Learned estimates of DFT results for known or invented materials (not calculations).

* Mg2B [I4/mcm, tetragonal], (321) face: ML-r²SCAN surface energy 0.96 J/m²
* CeNa3Te3 [R-3], (11-23) surface: ML-r²SCAN adsorption energy of O by r2SCAN -0.38 eV